Surrogate-model predictions

| compound | space group | system | method | result |
|---|---|---|---|---|
| MgO | Fm-3m | migration of interstitial Nb, rock-salt, charge +2 | ML-r2SCAN | migration barrier 1.4 eV |
| Y2O3 | - | interstitially diffusing S in charge state 0, bixbyite | ML-estimated r2SCAN | migration enthalpy 1.29 eV |
| ZnTe | F-43m | interstitial Au atom in charge state +1, zinc-blende | surrogate r2SCAN | activation energy for migration 0.38 eV |
| GeO2 | P42/mnm | As migration by the interstitial mechanism, rutile, charge +1 | surrogate r2SCAN | migration barrier 0.93 eV |
| ZnSe | F-43m | Al_i^0, zinc-blende | ML-predicted r2SCAN | migration barrier 1.01 eV |
| In2O3 | - | In-site Ta with an adjacent In vacancy carrying total charge -1, bixbyite | ML-HSE06 | migration barrier 3.23 eV |
| Y3Al5O12 | Ia-3d | +2 state of the S_O–V_O complex, garnet | ML-r2SCAN | activation energy for migration 1.9 eV |
| SrTiO3 | - | Y on interstitial sites with charge +3, tetragonal | estimated HSE06 | diffusion barrier 1.73 eV |
| GaP | - | interstitial Ge with charge +1, zinc-blende | surrogate HSE06 | diffusion barrier 0.87 eV |
| ZnS | - | Ga_int [+3], zinc-blende | ML-predicted HSE06 | diffusion barrier 1.44 eV |
| SiC | F-43m | Ru migration by the vacancy mechanism, 3C, on C's site, paired with a vacancy of C, charge +1 | ML-r2SCAN | migration enthalpy 5.58 eV |
| Al2O3 | C2/m | niobium migration by the interstitial mechanism, θ-phase, charge 0 | estimated HSE06 | long-range migration barrier 0.75 eV |
| CdTe | - | P interstitial with charge 0, zinc-blende | ML-r2SCAN | rate-limiting migration barrier 0.57 eV |
| Ga2O3 | - | mobile interstitial Se carrying total charge +6, β-phase | surrogate r2SCAN | migration energy 2.14 eV |
| Al | Fm-3m | Cu_Al–V_Al pair, fcc | ML-predicted r2SCAN | migration barrier 0.76 eV |
| ZrO2 | P42/nmc | migration of interstitial W, tetragonal, charge +3 | ML-estimated r2SCAN | kinetic barrier to long-range diffusion 2.58 eV |